Estimates from a network trained on simulations for known or invented materials (not first-principles results)

amorphous silver-germanium-silicon-selenium (29 at.% Ag, 21 at.% Ge, 27 at.% Si and 23 at.% Se) | ML-r2SCAN+rVV10 (remark: a learned potential made the glass) | formation energy 0.07 eV atom⁻¹